Predictions of a model fitted to DFT:

ML-r2SCAN+rVV10 run on TiSnAuO₃F₇ [P1̄] finished: hole effective mass = 12.4 mₑ
ML-DFT (r2SCAN) run on (221)-oriented Cu₅Au₃ surface [Cmmm] finished: surface energy γ = 1.22 J/m²
ML-r2SCAN with HSE06 band edges run on V₂B₃–silicon (001) interface, with Cl segregation (remark: this method failed a lab check) finished: Schottky barrier to the conduction band = 0.53 eV
ML-DFT (r2SCAN) run on Sc₂CuN [Cmcm] finished: modulus of rigidity (G) = 65 GPa
ML-r2SCAN+rVV10 run on amorphous Si89Zr11 oxynitride with 8% N (remark: a learned potential made the glass) finished: ρ = 2.57 g/cm³
ML-DFT (r2SCAN) run on (001)-oriented Al₃Ag surface [Cmcm] finished: work function = 4.24 eV
ML-HSE06 + spin-orbit coupling run on In₀.₁₂₅Al₀.₈₇₅As₀.₆₂₅Sb₀.₃₇₅/InₓAl₁₋ₓAs (x = 0.6875) interface on In₀.₆₂₅Ga₀.₃₇₅P(110) (remark: this method failed a lab check) finished: conduction-band edge of In₀.₆₈₇₅Al₀.₃₁₂₅As above that of In₀.₁₂₅Al₀.₈₇₅As₀.₆₂₅Sb₀.₃₇₅ = -0.22 eV
ML-r2SCANh run on rubidium niobate [Fd3̄m] (remark: without LO-TO splitting) finished: ω_max(Γ) = 847 cm-1